Estimates for ideal, clean interfaces

compound & theory & remark & W_sep [J/m2] \\
\hline
Sc3InN(110) [Pm-3m]/Tm(0001) [P63/mmc] interface & ML-estimated r2SCAN+rVV10 & - & 2.27 \\
PtTe(0001) [R-3m]/Ni(100) [Fm-3m] interface & ML-estimated r2SCAN+rVV10 & - & 2.25 \\
Ca(111) in contact with Ti-ended PbTiO3(100) & ML-estimated r2SCAN+rVV10 & this method failed a lab check: a work of adhesion's change between two substrates & 2.34 \\
Be(0001) [P63/mmc]/CuSbS2(001) [Pnma] interface & ML-estimated r2SCAN+rVV10 & this method failed a lab check: work of separation & 0.88 \\
F-43m ZnS(110) on C2/m BaBiO3(010) & ML-estimated r2SCAN+rVV10 & - & 0.87 \\
Pmmn Cu3Al(001) on Pm-3n Nb3Au(100) & ML-estimated r2SCAN+rVV10 & - & 3.51 \\
Pd7Se4(010) [P21212]/VB(001) [Cmcm] interface & ML-estimated r2SCAN+rVV10 & - & 3.83 \\
Fe(100) [Im-3m]/VRh3(100) [Pm-3m] interface & ML-estimated r2SCAN+rVV10 & - & 5.05 \\
Pt(111) [Fm-3m]/HgF2(111) [Fm-3m] interface & ML-estimated r2SCAN+rVV10 & this method failed a lab check: work of separation & 1.37 \\
Ce(111) in contact with KCl(001) & ML-estimated r2SCAN+rVV10 & this method failed a lab check: a work of adhesion's change between two substrates & 0.48 \\
CsCuO(110) [Cmcm]/CdO(100) [Fm-3m] interface & ML-estimated r2SCAN+rVV10 & - & 0.37 \\
Fm-3m Co(111) on Fd-3m Ge(111) & ML-estimated r2SCAN+rVV10 & this method failed a lab check: work of separation & 2.55 \\